Estimates, from a fitted model

For each compound: ML-estimated Debye θ [kelvin]; ML-estimated volume per atom [Å³]; ML-estimated formation enthalpy [eV/atom]
Na₂SnAs: 233, 26.3, -0.39
PdPt₄B₄: 278, 11.58, -0.22
Zn₃Bi₂: 158, 25.7, -0.02
Ba₃La₂Ge₂Pd₆Se₁₆: 200, 25.4, -1.10
RbKPdN₂: 221, 21.5, -0.23
Rb₇NbSb₄: 124, 42.1, -0.52
AuCo₂ (No. 225): 288, 13.17, 0.10
Eu₂Hf₂O₇: 437, 13.28, -3.71
Zr₂Rh₂InAs: 276, 17.66, -0.92
Al₃CdGa₃As₂O₁₅: 518, 11.29, -2.35
ScPtBi: 234, 22.0, -1.01
TaBiPt: 201, 21.0, -0.27
ZrIrB (No. 62): 370, 13.57, -0.91
DyMn₂Al₂: 366, 17.88, -0.35
LaSr0.11Ba0.89NiO4: 352, 13.94, -2.69
YAlSb: 280, 24.3, -0.80
Ni2RhO: 343, 10.87, -0.47
LaTlGe: 229, 26.7, -0.60
NiRh2O5: 403, 10.44, -0.99
ScIrSi: 389, 15.73, -1.16
Al₃AgP₂Se₂: 311, 22.0, -0.74
ScPd₄Au: 275, 15.73, -0.59
CaPd2F2 (I4/mmm): 296, 14.70, -2.22
Ag5Ge2O6: 212, 14.35, -0.91